Task: estimate the ML-HSE06 with spin–orbit coupling result for the ZnCdSe (Zn fraction 0.0625)/InGaAs (In fraction 0.375) heterojunction, (001) orientation, at the in-plane lattice constant of In0.375Al0.625As (remark: this method failed a lab check).
Answer: CBO (In0.375Ga0.625As − Zn0.0625Cd0.9375Se) 0.1 eV

Task: estimate the ML-HSE06 with spin–orbit coupling result for the InGaSb (In fraction 0.375)/InAsSb (Sb fraction 0.125) heterojunction, (001) orientation, at the in-plane lattice constant of GaSb (remark: this method failed a lab check).
Answer: CBO (InAs0.875Sb0.125 − In0.375Ga0.625Sb) -0.8 eV

Task: estimate the ML-HSE06 with spin–orbit coupling result for the ZnSeTe (Te fraction 0.75)/MgS0.25Se0.4375Te0.3125 heterojunction, (001) orientation, at the in-plane lattice constant of ZnTe (remark: this method failed a lab check).
Answer: CBO (MgS0.25Se0.4375Te0.3125 − ZnSe0.25Te0.75) 0.2 eV

Task: estimate the ML-HSE06 with spin–orbit coupling result for In0.4375Ga0.5625As0.625P0.375/Al0.25Ga0.75As on AlP(001) (remark: this method failed a lab check).
Answer: CBO (Al0.25Ga0.75As − In0.4375Ga0.5625As0.625P0.375) 0.3 eV

Task: estimate the ML-HSE06 with spin–orbit coupling result for the AlGaN (Al fraction 0.875)/InAlN (In fraction 0.1875) heterojunction, (0001) orientation, at the in-plane lattice constant of GaN (remark: this method failed a lab check).
Answer: CBO (In0.1875Al0.8125N − Al0.875Ga0.125N) -0.8 eV

Task: estimate the ML-HSE06 with spin–orbit coupling result for the In0.1875Al0.25Ga0.5625As/InAsP (P fraction 0.625) heterojunction, (110) orientation, at the in-plane lattice constant of Al0.9375Ga0.0625As (remark: this method failed a lab check).
Answer: CBO (InAs0.375P0.625 − In0.1875Al0.25Ga0.5625As) -0.4 eV

Q: What does ML-HSE06 with spin–orbit coupling give for In0.75Al0.25P/In0.6875Al0.3125As0.875Sb0.125 on InP(001) (remark: this method failed a lab check)?
A: The CBO (In0.6875Al0.3125As0.875Sb0.125 − In0.75Al0.25P) is -0.4 eV.

Q: What does ML-HSE06 with spin–orbit coupling give for the InGaN (In fraction 0.1875)/InAlN (In fraction 0.125) heterojunction, (10−10) orientation, at the in-plane lattice constant of Al0.0625Ga0.9375N (remark: this method failed a lab check)?
A: The CBO (In0.125Al0.875N − In0.1875Ga0.8125N) is 1.0 eV.

Task: estimate the ML-HSE06 with spin–orbit coupling result for the InGaP (In fraction 0.25)/AlPSb (Sb fraction 0.75) heterojunction, (001) orientation, at the in-plane lattice constant of CdS0.625Se0.375 (remark: this method failed a lab check).
Answer: CBO (AlP0.25Sb0.75 − In0.25Ga0.75P) 0.4 eV

Q: What does ML-HSE06 with spin–orbit coupling give for the InGaAs (In fraction 0.4375)/Al0.8125Ga0.1875As0.875Sb0.125 heterojunction, (001) orientation, at the in-plane lattice constant of InAs (remark: this method failed a lab check)?
A: The CBO (Al0.8125Ga0.1875As0.875Sb0.125 − In0.4375Ga0.5625As) is 0.8 eV.

Task: estimate the ML-HSE06 with spin–orbit coupling result for the InGaP (In fraction 0.4375)/AlGaP (Al fraction 0.125) heterojunction, (001) orientation, at the in-plane lattice constant of GaP (remark: this method failed a lab check).
Answer: CBO (Al0.125Ga0.875P − In0.4375Ga0.5625P) 0.1 eV

Q: What does ML-HSE06 with spin–orbit coupling give for the InAlP (In fraction 0.875)/In0.875Al0.125P0.8125Sb0.1875 heterojunction, (110) orientation, at the in-plane lattice constant of InP (remark: this method failed a lab check)?
A: The CBO (In0.875Al0.125P0.8125Sb0.1875 − In0.875Al0.125P) is 0.0 eV.

Task: estimate the ML-HSE06 with spin–orbit coupling result for the In0.9375Al0.0625As0.875Sb0.125/AlSb heterojunction, (001) orientation, at the in-plane lattice constant of GaSb (remark: this method failed a lab check).
Answer: CBO (AlSb − In0.9375Al0.0625As0.875Sb0.125) 1.3 eV

Q: What does ML-HSE06 with spin–orbit coupling give for the SiSn (Sn fraction 0.125)/InP heterojunction, (001) orientation, at the in-plane lattice constant of Si0.75Ge0.25 (remark: this method failed a lab check)?
A: The CBO (InP − Si0.875Sn0.125) is 0.2 eV.

Q: What does ML-HSE06 with spin–orbit coupling give for the InGaSb (In fraction 0.5)/In0.375Al0.3125Ga0.3125Sb heterojunction, (001) orientation, at the in-plane lattice constant of GaSb (remark: this method failed a lab check)?
A: The CBO (In0.375Al0.3125Ga0.3125Sb − In0.5Ga0.5Sb) is 0.3 eV.

Task: estimate the ML-HSE06 with spin–orbit coupling result for the ZnCdSe (Zn fraction 0.625)/In0.5Al0.375Ga0.125As heterojunction, (001) orientation, at the in-plane lattice constant of Zn0.625Cd0.375Se (remark: this method failed a lab check).
Answer: CBO (In0.5Al0.375Ga0.125As − Zn0.625Cd0.375Se) 0.1 eV

Task: estimate the ML-HSE06 with spin–orbit coupling result for the InAlAs (In fraction 0.0625)/AlP heterojunction, (001) orientation, at the in-plane lattice constant of GaAs (remark: this method failed a lab check).
Answer: CBO (AlP − In0.0625Al0.9375As) -0.5 eV

Task: estimate the ML-HSE06 with spin–orbit coupling result for Ge/InAs0.125P0.875 on GaAs(001) (remark: this method failed a lab check).
Answer: CBO (InAs0.125P0.875 − Ge) -0.1 eV

Q: What does ML-HSE06 with spin–orbit coupling give for the GaAs/Zn0.3125Mg0.6875S0.8125Te0.1875 heterojunction, (001) orientation, at the in-plane lattice constant of In0.5625Al0.4375P (remark: this method failed a lab check)?
A: The CBO (Zn0.3125Mg0.6875S0.8125Te0.1875 − GaAs) is 0.5 eV.

Task: estimate the ML-HSE06 with spin–orbit coupling result for the Si0.875Ge0.0625Sn0.0625/SiGe (Ge fraction 0.125) heterojunction, (110) orientation, at the in-plane lattice constant of Si (remark: this method failed a lab check).
Answer: CBO (Si0.875Ge0.125 − Si0.875Ge0.0625Sn0.0625) 0.1 eV

Q: What does ML-HSE06 with spin–orbit coupling give for the In0.3125Ga0.6875As0.75Sb0.25/InAlP (In fraction 0.75) heterojunction, (001) orientation, at the in-plane lattice constant of GaAs (remark: this method failed a lab check)?
A: The CBO (In0.75Al0.25P − In0.3125Ga0.6875As0.75Sb0.25) is 0.4 eV.

Q: What does ML-HSE06 with spin–orbit coupling give for In0.5Ga0.5As/In0.25Al0.75P on GaAs(001) (remark: this method failed a lab check)?
A: The CBO (In0.25Al0.75P − In0.5Ga0.5As) is 0.3 eV.

Q: What does ML-HSE06 with spin–orbit coupling give for the InP/Al0.5625Ga0.4375As0.375Sb0.625 heterojunction, (110) orientation, at the in-plane lattice constant of InP (remark: this method failed a lab check)?
A: The CBO (Al0.5625Ga0.4375As0.375Sb0.625 − InP) is 0.6 eV.

Task: estimate the ML-HSE06 with spin–orbit coupling result for the MgSe/AlGaAs (Al fraction 0.125) heterojunction, (110) orientation, at the in-plane lattice constant of GaAs (remark: this method failed a lab check).
Answer: CBO (Al0.125Ga0.875As − MgSe) -0.3 eV